Learned estimates of DFT results for materials that may not exist:

Calculations on tetragonal LiGd₅Fe₇Sn₁₄Hg₇ [P4/nmm, tetragonal] with ML-DFT (r2SCAN) (remark: without LO-TO splitting) yield a highest optical phonon frequency at Γ of 251 1/cm.

With ML-r²SCAN+rVV10, we obtain for monoclinic barium silver lanthanum sulfide (BaAgLaS₃) [P2₁/m, monoclinic] (remark: without LO-TO splitting) a highest optical phonon frequency at Γ of 268 1/cm.